Estimates from a network trained on simulations (not first-principles results)

| formula | symmetry | system | theory | result |
|---|---|---|---|---|
| Ni<sub>3</sub>CuAl<sub>4</sub> | Im-3m, No. 229 | - | ML-DFT (r2SCAN) | wavelength (dip in reflectance) 675 nm |
| PrVB4 | Cmmm | - | ML-DFT (r2SCAN) | sunlight absorbed by an opaque piece 50 % |
| Mg<sub>2</sub>SnSiP<sub>4</sub> | I-4, No. 82 | - | ML-DFT (r2SCAN) | total infrared intensity 3534 km/mol |
| Ca<sub>2</sub>FeSi | Amm2, No. 38 | - | ML-DFT (r2SCAN) | Young's modulus 61 GPa |
| K2Se3 | Cmc21 | - | ML-r2SCAN+rVV10 | vibrational free energy (200 K) -14 meV/atom |
| BaY2Zr6N9 | C2/m | - | ML-DFT (r2SCAN) | cohesive energy with spin-orbit coupling 6.6 eV/atom |
| NaH3 | I4/mcm | - | ML-DFT (r2SCAN) | hole density of states mass 2.3 m_e |
| Y<sub>2</sub>AlSn<sub>6</sub> | Cmmm, No. 65 | - | ML-DFT (r2SCAN) | states at Fermi level with spin-orbit coupling 0.34 per eV per atom |
| TiCrTe | Immm | neutral Ti vacancy, Ti-rich | ML-DFT (r2SCAN) | change of net moment 1.0 μB |
| TaS<sub>2</sub>(0001)/HfN(100) interface | - | - | ML-r2SCAN+rVV10 | contact potential 3.5 eV |
| Y<sub>7</sub>Sc<sub>4</sub>P<sub>7</sub>Ru<sub>7</sub>O<sub>8</sub> | P-31m, No. 162 | - | ML-DFT (r2SCAN) | hydrostatic bulk modulus 147 GPa |
| LaTeF | P4/nmm, No. 129 | absolute temperature 300 K | ML-DFT (r2SCAN) | frequency below which heat is carried (50%) 60 cm-1 |